Machine-learning estimates, not calculations

Calculations on an oxygen atom occupying a sulfur site paired with a Te_S substitution in bulk 2H-MoS2 with ML-HSE06 yield a complex binding energy with E_F at mid-gap of 0.15 eV.
Calculations on Hf on Zr moving with a neighbouring V_Zr [-4] in ZrO2 in P42/nmc (tetragonal) with estimated r2SCAN yield a migration energy of 3.27 eV.
Calculations on Ti occupying one In site directly beside I occupying one P site in zinc-blende InP with surrogate HSE06 (remark: shallow levels aren't counted) yield a ε(+3/+2) above the valence band maximum of 0.15 eV.
Calculations on a phosphorus atom occupying an oxygen site next to a zinc atom occupying a scandium site in cubic Sc2O3 in Ia-3 with surrogate HSE06 yield a neutral-state association energy of 3.22 eV.
Calculations on the S_O-N_i complex in alpha-Al2O3 in R-3c with estimated HSE06 yield a E_B (neutral) of 0.21 eV.
Calculations on a Fe_Si substitution paired with a Zn atom occupying a Si site in orthorhombic Si2N2O with estimated HSE06 yield a binding energy of the complex formed via Fe_Si(-1) + Zn_Si(-1) → Fe_Si–Zn_Si(-2) of -0.13 eV.
With estimated HSE06, we obtain for N on O's site next to interstitial C in tetragonal rutile SnO2 (remark: shallow levels aren't counted) a +3/+1 thermodynamic level (from VBM) of 2.11 eV.
Calculations on Y on the Ga sublattice and substitutional C on the Ga site side by side in wurtzite GaN in P63mc with ML-estimated HSE06 yield a charge-neutral pair binding energy of 0.75 eV.
With ML-estimated HSE06, we obtain for a complex of interstitial lithium and a lithium interstitial in diamond (remark: shallow levels aren't counted) a transition level above valence band (+2/+1) of 2.71 eV.
With ML-predicted HSE06, we obtain for Fe on Al's site next to Zr on Al's site in wurtzite AlN in P63mc a complex binding energy with E_F at the valence band's top of -0.32 eV.
Calculations on Mg on the Hf sublattice as a nearest neighbour of Fe substituting for Zr in Hf0.5Zr0.5O2 in hafnia's polar orthorhombic form, with Hf and Zr in alternate (001) planes with ML-predicted HSE06 yield a binding energy (positive if they attract) (Fe_Zr(-2) + Mg_Hf(-2) → Fe_Zr–Mg_Hf(-4)) of -0.45 eV.
With estimated HSE06, we obtain for Sr on the Hf sublattice in the first coordination shell of substitutional P on the O site in o-HfO2 in Pca21 a binding energy of the pair in charge state -1 of 0.89 eV.